Values estimated by a neural network.

[ML-r²SCAN shifted to the HSE06 gap] SrBeSbH in P3m1: Δn at 589 nm = 0.37
[ML-r²SCAN shifted to the HSE06 gap] Sr3CaB8O16 in Pba2: Δn at 589 nm = 0.035
[ML-r²SCAN shifted to the HSE06 gap] CaPt(BiO3)2 in P4_2/m: Δn at 589 nm = 0.090
[ML-r²SCAN+rVV10 shifted to the HSE06 gap] K3Sr2PaSe6 in C2/m: Δn at 589 nm = 0.079